# Learned estimates of DFT results (not first-principles results)

the 4H-SiC(0001)/Pt$_5$Ga$_3$ interface was studied in ML-r2SCAN with HSE06 band edges (remark: this method failed a lab check), where its n-SBH equals 1.8 eV.
amorphous La$_{0.47}$Sn$_{0.28}$Al$_{0.13}$In$_{0.12}$O$_{1.64}$ was studied in ML-r2SCAN (remark: a learned potential made the glass), where its static k value equals 19.